Please note that all values here are machine-learned estimates of the indicated method's results, not actual calculations or measurements. Some random noise has been added.

In ML-estimated r²SCAN+rVV10, the relaxed work of separation (cost per unit area of detaching the film, with the impurity on the more favourable face) associated with an overlayer of CoAl (110) on TaN (10-10) (tungsten carbide structure) with sulfur at 2.6 atoms per nm² at the buried interface (remark: this method has passed no lab check, and failed one on pairs that react) is 0.3 J/m2.
ML-estimated DFT-HSE06 puts the association energy (isolated defects minus complex) for neutral defects for a vacancy of O next to Se on O's site in hexagonal La2O3 (P-3m1) at 0.10 eV.
The relaxed work of separation (cost per unit area of detaching the film, with the impurity on the more favourable face) that ML-estimated DFT-r2SCAN assigns to Pt (111) on IrO2 (110) (rutile structure) with an amount of fluorine equivalent to 0.25 ML where the two meet (remark: not checked against measurements) is 0.7 J/m2.
Checked the ML-estimated DFT-r2SCAN segregation energy per dopant atom for a substitutional tin atom at the buried interface of ZrGe2-covered Ge (110) (remark: an idealized interface) and got -0.37 eV.
The short answer is that the ML-estimated r²SCAN+rVV10 separation energy per unit area (after relaxation, impurity kept on the side that minimizes the energy) for the Sb (0001)-on-Hf-terminated HfB2 (0001) (aluminium diboride structure) interface carrying carbon at an areal density of 9.8 nm^-2 (remark: this method has passed no lab check, and failed one on pairs that react) is about 1.1 J/m2.
[ML-estimated DFT-r2SCAN] The solute segregation energy (energy with the dopant at its preferred interface site less that with it in the semiconductor) for tin at a site normally held by Si sitting between the ZrW2 film and the Si (110) surface (remark: an idealized interface) is -0.4 eV.
The ML-estimated r²SCAN+rVV10 value of the relaxed work of separation for the Cr (110)/Ta2C (01-12) (anti-CdI2 structure) boundary decorated with 1.3e15 nitrogen atoms per square centimetre (remark: this method has passed no lab check, and failed one on pairs that react) is 3.2 J/m2.
For the work of separation after relaxation for an overlayer of Cr (110) on NiGe (011) (MnP structure) with a sheet density of 1.1e15 fluorine atoms per cm² at the buried interface (remark: this method has passed no lab check, and failed one on pairs that react), the ML-estimated r²SCAN+rVV10 value is 0.5 J/m2.
